Machine-learned estimates follow: all values approximate what the named method would give, and none is a calculation or measurement. Some random noise has been added.

In the case of a substitutional boron atom at the plane of contact between PtGe and Si(111) (remark: an idealized interface), the dopant segregation energy from ML-estimated r2SCAN meta-GGA is -0.6 eV.
ML-estimated r2SCAN meta-GGA predicts the relaxed interfacial work of separation for an overlayer of Ni(111) on RuO2(110) with 8.9 atoms/nm² of boron at the buried interface (remark: not checked against measurements) to be about 3.1 J/m².
The entry for Cr at a substitutional site complexed with Se at a substitutional site in α-Ge records the ML-estimated HSE06 hybrid DFT pair binding energy (isolated defects minus complex) for neutral defects as 1.7 eV.
The ML-estimated HSE06 hybrid DFT prediction for the binding energy (positive if they attract) (between neutral defects) of a boron interstitial defect adjacent to substitutional nitrogen on the antimony site in zinc-blende GaSb (F-43m) is about 3.1 eV.
[ML-estimated r2SCAN meta-GGA] The interface segregation energy (lowest-energy interface site minus semiconductor bulk site) for the S_i defect where a-Zr0.9Y0.1O1.95 meets Si(001) (remark: an idealized interface; a learned potential made the glass) is about -2.59 eV.
Note on Mo(110) in contact with LaScO3(001) across an interface containing 0.77 ML of hydrogen (remark: this method failed a lab check: a work of adhesion's change between two substrates): film-substrate work of separation (including relaxation, with the impurity remaining on the surface where it is more stable) with ML-estimated r2SCAN+rVV10 is 1.2 J/m².
Result for the dopant-decorated vacancy Bi2V in silicon with the oxygen interstitial attached (remark: all defects neutral), ML-estimated HSE06 hybrid DFT level, interstitial-to-cluster binding energy: about 2.2 eV.
For the Co–P complex (Co_Ge–P_Si) in zinc-blende Si0.5Ge0.5 (atomically ordered alloy), we find the ML-estimated HSE06 hybrid DFT complex binding energy (neutral defects, positive = bound) to be about 1.9 eV.
Q: What is the ML-estimated r2SCAN+rVV10 relaxed work of adhesion for NiAl(110) on LaScO3(100) with sulfur at 3.3 atoms per nm² where the two meet (remark: this method failed a lab check: a work of adhesion's change between two substrates)? A: about 1.4 J/m².
The ML-estimated HSE06 hybrid DFT result for the binding energy (positive if they attract) (between neutral defects) of Cu at a substitutional site neighboring a Zr interstitial (Cu<sub>Si</sub>–Zr<sub>i</sub>) in Si is 2.32 eV.
If you need the segregation energy (negative when the best interface site is more stable than a site inside the semiconductor) for substitutional selenium at an interface site in the Mg/SiGe(001) stack (remark: an idealized interface), ML-estimated r2SCAN meta-GGA gives -5.0 eV.
The ML-estimated HSE06 hybrid DFT functional places the trapping energy (energy released when the neutral cluster binds one more neutral interstitial) for diamond cubic silicon containing zinc at an interstitial site attached to a single Sb4V defect at about 3.01 eV.
Entry for the NiAl(110)/CoSi(001) stack with boron at a coverage of 0.20 ML between the layers (remark: not checked against measurements): ML-estimated r2SCAN meta-GGA relaxed film-substrate work of separation = 2.7 J/m².
The ML-estimated HSE06 hybrid DFT value of the pairing energy (energy released on pairing) for neutral defects for the Nb–Ta complex (Nb_Si–Ta_i) in diamond cubic silicon is 1.82 eV.
The predicted binding energy (neutral defects, positive means attraction) for Hf on Si's site next to In on Si's site in diamond cubic Si (Fd-3m), using ML-estimated HSE06 hybrid DFT, is about 0.9 eV.
